Machine-learning estimates, not calculations

We ran ML-predicted r²SCAN+rVV10 on Pnma CuSbS2(100) on Fm-3m LiCl(100) and found that its separation work is 0.3 J/m².

When the CoGa(111)/KPrTe2(0001) interface is calculated with ML-predicted r²SCAN+rVV10 (remark: this method failed a lab check: work of separation), the separation work is 0.6 J/m².

We ran ML-predicted r²SCAN+rVV10 on thallium(0001) on a fluorite-structured ceria(110) substrate (remark: this method failed a lab check: a work of adhesion's change between two substrates) and found that its ideal work of separation (W_sep) is 0.9 J/m².

When scandium(0001) on a scheelite-structured hafnium germanate (112) substrate is calculated with ML-predicted r²SCAN+rVV10 (remark: this method failed a lab check: a work of adhesion's change between two substrates), the ideal work of separation (W_sep) is 3.5 J/m².